At the ML-r2SCAN+rVV10 level, amorphous Ge22Si16Te44S18 (remark: a learned potential made the glass) shows a density of 4.27 g/cm³.
According to ML-r2SCAN+rVV10, a-Al–Hf–Si–O–N (14.6 at.% Al, 13.9 at.% Hf, 8.1 at.% Si, 58.3 at.% O and 5.1 at.% N) (remark: a learned potential made the glass) has a density of 5.72 g/cm³.
According to ML-r2SCAN+rVV10, a-B–Si–O (21.4 at.% B, 15.5 at.% Si and 63.1 at.% O) (remark: a learned potential made the glass) has a density of 2.05 g/cm³.
According to ML-r2SCAN+rVV10, a-SrTaSe (atomic ratio Sr:Ta:Se = 42:9:49) (remark: a learned potential made the glass) has a density of 4.92 g/cm³.
According to ML-r2SCAN+rVV10, a-Al–Hf–Zr–O–N (13.4 at.% Al, 11.5 at.% Hf, 11.2 at.% Zr, 60.7 at.% O and 3.2 at.% N) (remark: a learned potential made the glass) has a density of 6.26 g/cm³.
At the ML-r2SCAN level, a-WCo (atomic ratio W:Co = 64:36) (remark: a learned potential made the glass) shows a density of 16.30 g/cm³.
According to ML-r2SCAN+rVV10, a-Zn–Ta–In–O (27.8 at.% Zn, 8.4 at.% Ta, 5.9 at.% In and 57.8 at.% O) (remark: a learned potential made the glass) has a density of 6.63 g/cm³.
At the ML-r2SCAN level, a-AlZrSi (atomic ratio Al:Zr:Si = 66:18:16) (remark: a learned potential made the glass) shows a density of 4.10 g/cm³.